Rough figures, taken from calculations and perturbed at random

approximate HSE06 predicts that Al replacing a Ga atom paired with Zn replacing a Ga atom in beta-Ga2O3 [C2/m] has a binding energy (positive if they attract) (between neutral defects) of -0.05 eV.
approximate HSE06 gives substitutional arsenic on the tellurium sublattice paired with the cadmium vacancy in zinc-blende CdTe (remark: the host may rearrange around As_Te–v_Cd(0); As_Te–v_Cd can rearrange into a lower defect) a neutral binding energy of 1.49 eV.
approximate HSE06 predicts that a vacancy on the S site next to a missing S atom in 2H-MoS2 has a binding energy (positive if they attract) (between neutral defects) of 0.07 eV.
approximate HSE06 predicts that the Ga_Al-Zn_Al pair in wurtzite AlN has a binding energy at E_F = the conduction band's bottom of -0.28 eV.
approximate HSE06 predicts that one Hf atom in place of a host Al atom immediately neighbouring an empty Al lattice site in alpha-Al2O3 (remark: v_Al can rearrange into a lower defect) has a reaction energy gain for Hf_Al(+1) + v_Al(0) → Hf_Al–v_Al(+1) of 0.98 eV.
approximate HSE06 predicts that one O atom in an interstitial position as a nearest neighbour of S on the Ge sublattice in diamond-cubic Ge [Fd-3m] has an energy gain upon S_Ge(0) + O_i(0) → S_Ge–O_i(0) of 0.69 eV.
approximate HSE06 gives a nearest-neighbor pair of Ge replacing a Si atom and Al substituting for Si in α-quartz SiO2 [P3221] a binding energy in the neutral charge state of 0.22 eV.
approximate HSE06 gives the 1NN complex of an extra H atom between lattice sites with C occupying one Si site in beta-SiC a binding energy for E_F pinned at the valence band's top of 1.43 eV.
approximate HSE06 gives a vacancy of Se next to interstitial H in 2H-WSe2 an association energy for v_Se(-1) + H_i(0) → v_Se–H_i(-1) of 1.93 eV.
approximate HSE06 gives Nb in place of one W atom next to a H interstitial in 2H-WS2 [P63/mmc] a binding energy (Fermi level at mid-gap) of 0.68 eV.
approximate HSE06 gives the C_O-Ti_Zr pair in baddeleyite (ZrO2) (remark: some electrons of C_O–Ti_Zr(-3) may be the host's own) a binding energy evaluated at the conduction band's bottom of -0.49 eV.
approximate HSE06 predicts that substitutional aluminum on the germanium sublattice paired with a nitrogen atom occupying an oxygen site in quartz-type GeO2 has a complex binding energy, Al_Ge(0) + N_O(+1) → Al_Ge–N_O(+1) of 1.63 eV.